Compound, Symmetry, Case, Functional, Remark, Result
Hf impurity in Ag at T = 450 K, -, -, ML-DFT-r2SCAN, -, grain-boundary segregation free energy ΔG_seg -0.12 eV
Ag1 Na1 O6 Ta2, "R3, No. 146", -, ML-DFT-r2SCAN, -, static dielectric constant 56.7
D1a TiCu4, -, -, ML-DFT-r2SCAN, -, bare plasma frequency ω_pl 3.44 eV
B1 Fe1 O6 Te1, "P-31c, No. 163", 300 K, ML-r2SCAN+U, -, isotopically pure lattice thermal conductivity 12.6 W/(m·K)
WSi2(110) contact to monolayer SnS2, -, -, ML-r2SCAN+rVV10, -, W_ad (unrelaxed) 3.17 J m-2
MoNi5Sn2, I4/mmm, -, ML-DFT-r2SCAN, -, shear elastic modulus 67 GPa
interface between TiSb2 and AlGaN2(0001), -, -, ML-r2SCAN with HSE06 band edges, this method failed a lab check, Schottky barrier Φ_n 1.11 eV
Se8S, C2, (310) surface, ML-r2SCAN+rVV10, -, surface energy σ 0.21 J m-2
CH6N6O, "P21/c, No. 14", -, ML-r2SCAN+rVV10, -, conduction-band effective mass 7.3 m_0
SnPa2Te6, Ibam, (100) surface, ML-r2SCAN+rVV10, -, ionization potential (IP) 5.03 eV
Ac1 La1 N2, "Fd-3m, No. 227", -, ML-r2SCAN and r2SCAN+rVV10, -, static dielectric constant 139
ZrAl3(001) on InSbS3(001), -, -, ML-r2SCAN+rVV10, this method failed a lab check, work per unit area to separate the interface into two free surfaces 1.47 J m-2
LaYO3, Pnma, -, ML-DFT-r2SCAN, -, static dielectric constant 35.7
"amorphous SnO2–In2O3–SiO2 (67.5 mol% SnO2, 25 mol% In2O3, 7.5 mol% SiO2)", -, -, ML-r2SCAN+rVV10, a learned potential made the glass, ΔE_form -1.84 eV per atom
ordered Cs0.25Na0.25Li1.5Si2O5, "Pm, No. 6", -, ML-DFT-HSE06, -, predicted band gap 6.33 eV
amorphous Si0.69Zr0.31O0.78N0.81, -, -, ML-r2SCAN+rVV10, a learned potential made the glass, ΔE_form -2.12 eV per atom
amorphous LaN on monolayer WSe2, -, -, ML-r2SCAN with hybrid band edges, a learned potential made the glass; this method failed a lab check, electron barrier height 1.24 eV
"amorphous SiO2–ZnO–Al2O3 (63.3 mol% SiO2, 25.6 mol% ZnO, 11.1 mol% Al2O3)", -, -, ML-DFT-HSE06, a learned potential made the glass, predicted band gap E_g including band-tail states 5.13 eV
As4 Ga4 Hg1 Se1, "R3m, No. 160", "migration of the Hg vacancy, ion charge: 2, path: the easiest", ML-HSE06 on a learned potential's paths, -, migration barrier 0.90 eV
Sc2O3, Ia-3, S on O's site, ML-DFT-HSE06, further charges may be stable, ε(+1/0) − E_v 1.48 eV
Cu1 Li1 Se2, "P21/c, No. 14", -, ML-DFT-HSE06, -, ε_∞ 9.6
"crystalline YMnN2/ZrO2 interface, with 4.5 interfacial O atoms per nm²", -, -, ML-DFT-r2SCAN, a learned potential made the glass; this method failed a lab check, "effective gate work function φ_m,eff 4.23 eV"
interface between In and β-Ga2O3(001), -, -, ML-r2SCAN with HSE06 band edges, this method failed a lab check, Schottky barrier Φ_n 0.86 eV
Cd4SeS3, R3m, F on S's site, ML-r2SCAN+rVV10 with HSE06 band edges, further charges may be stable, ε(+1/0) − E_v 1.67 eV